# Approximate values from a learned model (not first-principles results)

a-IGTO (Sn:Ga:In = 69:27:4) by ML-r2SCAN+rVV10 (remark: a learned potential made the glass) → mass density 6.3 g/cc
amorphous tin tungsten zinc aluminum oxide (Sn0.42W0.31Zn0.19Al0.08O2.08) by ML-r2SCAN+rVV10 (remark: a learned potential made the glass) → mass density 6.2 g/cc